# Surrogate-model predictions for materials that may not exist (not calculations)

Within ML-r2SCAN+rVV10 with HSE06 band edges, the tetragonal BaO<sub>2</sub> (110)/rhombohedral RbLaO<sub>2</sub> (0001) heterojunction is found to have a valence-band edge of BaO<sub>2</sub> above that of RbLaO<sub>2</sub> of -2.04 eV.

the cubic PbTe (100)/monoclinic ZrO<sub>2</sub> (111) heterojunction was studied in ML-r2SCAN+rVV10 with HSE06 band edges, where its valence-band edge of PbTe above that of ZrO<sub>2</sub> equals 3.11 eV.

Within ML-r2SCAN+rVV10 with HSE06 band edges, Fm-3m Mg2Ge(110) on P42/mnm SnO2(100), fit 2 is found to have a valence-band edge of Mg<sub>2</sub>Ge above that of SnO<sub>2</sub> of 3.57 eV.

Within ML-r2SCAN+rVV10 with HSE06 band edges, F-43m InAs(110) on P-3m1 MgAl2C2(0001) is found to have a valence-band edge of InAs above that of MgAl<sub>2</sub>C<sub>2</sub> of -0.08 eV.

Within ML-r2SCAN+rVV10 with HSE06 band edges, P-3m1 SnS2(0001) on I-42d CuInSe2(101) is found to have a valence-band edge of SnS<sub>2</sub> above that of CuInSe<sub>2</sub> of -1.45 eV.

Within ML-r2SCAN+rVV10 with HSE06 band edges, P-3m1 MgBr2(0001) on P2/c InTaO4(010) is found to have a valence-band edge of MgBr<sub>2</sub> above that of InTaO<sub>4</sub> of -0.18 eV.

Within ML-r2SCAN+rVV10 with HSE06 band edges, Pm-3m CsBr(110) on F-43m GaN(110) is found to have a valence-band edge of CsBr above that of GaN of -1.15 eV.

Within ML-r2SCAN+rVV10 with HSE06 band edges, the cubic GeTe (111)/matlockite-type PbBrF (001) heterojunction is found to have a valence-band edge of GeTe above that of PbBrF of 3.29 eV.